Rough figures, taken from calculations and perturbed at random

hexagonal La2O3 (P-3m1), N on O's site next to Zr on La's site; approximate HSE (remark: the host may rearrange around N_O–Zr_La(+6); N_O–Zr_La(+6) may not be converged; the host may rearrange around N_O(+7); N_O(+7) may not be converged); Eb (energy released on pairing) for Fermi level at the host's own trapped hole's level: -0.23 eV